{"compound": "Yb3Tl3Si3Ag2Pd10", "space_group": "P-62m", "method": "ML-r²SCAN", "N(EF) [per eV per atom]": 0.70}
{"compound": "ZnAl2S4", "space_group": "I-4", "system": "Be substituting for Al", "method": "ML-r²SCAN+rVV10, against HSE06's band edges", "deepest defect transition level, from the nearer of the VBM and CBM [eV]": 0.88}
{"compound": "In0.75Al0.25As0.8125P0.1875/Zn0.3125Cd0.6875Se0.9375Te0.0625 on GaSb(001)", "method": "ML-HSE06 + spin-orbit coupling", "predicted Eg(first layer) [eV]": 0.76}
{"compound": "Cs2H2SiP4O14", "space_group": "P-1", "method": "ML-r²SCAN", "minimum lattice contribution to the thermal conductivity [W/(m K)]": 0.760}
{"compound": "Tb2Sn2AsC2", "space_group": "P-3", "method": "ML-r²SCAN", "reflectance at the dip [%]": 40.0}
{"compound": "Ge17.9W15.3O37.4N29.4 glass", "method": "ML-r²SCAN+rVV10", "remark": "a learned potential made the glass", "mean coordination of the cations": 4.60}
{"compound": "Ag2SnTe2Se", "space_group": "Cmc21", "system": "F substituting for Se, in the growth that favours it most", "method": "ML-r²SCAN+rVV10 with HSE06 band edges", "remark": "further charges may be stable", "E_f(q = +1, EF = E_VBM) [eV]": 1.24}
{"compound": "LaZrSc6Cu4Ag4", "space_group": "P4/mmm", "method": "ML-r²SCAN", "abs((N_↑ − N_↓)/(N_↑ + N_↓)) at EF [%]": 1.6}
{"compound": "GaHfNbO6", "space_group": "P42nm", "method": "ML-r²SCAN", "binding energy of the hole polaron [meV]": 275}
{"compound": "NdNi4Zr5", "space_group": "P4/mmm", "method": "ML-r²SCAN", "ωp,max [eV]": 4.58}
{"compound": "Nb5Sb", "space_group": "P4/ncc", "method": "ML-r²SCAN", "Young's modulus E [GPa]": 139}
{"compound": "CuNi2TeS6", "space_group": "P1", "method": "ML-r²SCAN+U and HSE06", "largest thickness-shear coupling k² [%]": 4.1}
{"compound": "Sr2InGaO5", "space_group": "Cmc21", "method": "ML-r²SCAN", "IR intensity summed over all modes [km/mol]": 5477}
{"compound": "Lu2TiCuSi2", "space_group": "P-4m2", "method": "ML-r²SCAN", "mass per unit volume [g/cm3]": 7.70}
{"compound": "Ba2CaGaBO6", "space_group": "P21/m", "system": "at 300 K", "method": "ML-r²SCAN", "lattice thermal conductivity (kL) [W/(m K)]": 1.93}
{"compound": "Mn2Co2NiRhGa2", "space_group": "P-4m2", "method": "ML-r²SCAN", "DOS at EF with SOC [per eV per atom]": 0.330}
{"compound": "InTe(100)/Cu2CdGeTe4(001) interface", "method": "ML-r²SCAN+rVV10", "dipole-induced potential shift at the interface [eV]": -0.14}
{"compound": "Ba2Mg3VFeO9", "space_group": "R-3", "method": "ML-r²SCAN+U", "conduction-band Fröhlich electron–phonon coupling constant": 7.6}
{"compound": "Fe6TaRh5", "space_group": "Immm", "method": "ML-r²SCAN", "imaginary part of the dielectric constant due to interband transitions at 2 eV": 28.1}
{"compound": "Sr3YNb2IrO11", "space_group": "Cmcm", "method": "ML-r²SCAN", "Debye temp. [K]": 497}
{"compound": "Ti3V3IrO4", "space_group": "Fd-3m", "method": "ML-r²SCAN", "volume per atom [A^3/atom]": 11.1}
{"compound": "Ba3Ca3Ho18Co2Se36", "space_group": "P1", "method": "ML-r²SCAN", "average sound speed v_avg [km s⁻¹]": 2.27}
{"compound": "LaCa2In9", "space_group": "R-3m", "method": "ML-r²SCAN", "elastic constant C11 [GPa]": 61}
{"compound": "Mn2NiIrO6", "space_group": "C2/m", "method": "ML-r²SCAN+U", "elastic constant C44 [GPa]": 65.0}